Predictions of a model fitted to DFT for real and hypothetical materials:

compound & theory & remark & work of separation [J/m^2] \\
\hline
NiAl(110) bonded to MgF$_{2}$(100) & ML-r²SCAN+rVV10 & this method failed a lab check & 0.3 \\
Sn(100) bonded to HfGeO$_{4}$(001) & ML-r²SCAN+rVV10 & this method failed a lab check & 0.4 \\
NiAl(110) bonded to corundum-structured Al$_{2}$O$_{3}$(11$\bar{2}$0) & ML-r²SCAN+rVV10 & this method failed a lab check & 1.3 \\
AgMg(110) bonded to KBr(001) & ML-r²SCAN+rVV10 & this method failed a lab check & 0.3 \\
CoAl(110) bonded to Pb-terminated PbTiO$_{3}$(100) & ML-r²SCAN+rVV10 & this method failed a lab check & 0.9 \\
TiN(001) bonded to Nb$_{2}$O$_{5}$(100) & ML-r²SCAN+rVV10 & this method failed a lab check & 1.4 \\
Al3Sc(111) on HfO2(001) (baddeleyite structure) & ML-r²SCAN+rVV10 & this method failed a lab check & 1.5 \\
Bi(0001) bonded to N-terminated Ti$_{3}$AlN(111) & ML-r²SCAN+rVV10 & this method failed a lab check & 0.9 \\
Pt(111) on Nb-ended Nb2AlC(0001) (211 MAX structure) & ML-r²SCAN+rVV10 & this method failed a lab check & 6.1 \\
CuZn(110) bonded to MoB(110) & ML-r²SCAN+rVV10 & this method failed a lab check & 3.1 \\
Mo(110) on WSi2(101) (molybdenum disilicide structure) & ML-r²SCAN+rVV10 & this method failed a lab check & 4.5 \\
Ga(010) bonded to BaWO$_{4}$(001) & ML-r²SCAN+rVV10 & this method failed a lab check & 0.5 \\
Sr(111) bonded to N-terminated Ta$_{2}$N(0001) & ML-r²SCAN+rVV10 & this method failed a lab check & 2.1 \\
NiAl(110) bonded to VB(111) & ML-r²SCAN+rVV10 & this method failed a lab check & 3.8 \\
Cu(001) bonded to YSi(010) & ML-r²SCAN+rVV10 & this method failed a lab check & 2.4 \\
Cr(110) bonded to Si-terminated Mo$_{5}$Si$_{3}$(110) & ML-r²SCAN+rVV10 & this method failed a lab check & 4.0 \\
Ta(110) on Ga2O3(010) (β-gallia structure) & ML-r²SCAN+rVV10 & this method failed a lab check & 3.5 \\
CuAu(101) on SrF2(110) (fluorite structure) & ML-r²SCAN+rVV10 & this method failed a lab check & 0.5 \\
RuAl(110) bonded to Sc$_{2}$O$_{3}$(110) & ML-r²SCAN+rVV10 & this method failed a lab check & 1.4 \\
CuAu(101) bonded to ThO$_{2}$(111) & ML-r²SCAN+rVV10 & this method failed a lab check & 0.9 \\
NiAl(110) bonded to Ta$_{2}$O$_{5}$(111) & ML-r²SCAN+rVV10 & this method failed a lab check & 0.9 \\
Ru(0001) bonded to LaB$_{6}$(111) & ML-r²SCAN+rVV10 & this method failed a lab check & 3.1 \\
Ni(111) bonded to SrMoO$_{3}$(110) & ML-r²SCAN+rVV10 & this method failed a lab check & 2.1 \\
NiAl(110) bonded to BeAl$_{2}$O$_{4}$(101) & ML-r²SCAN+rVV10 & this method failed a lab check & 1.3 \\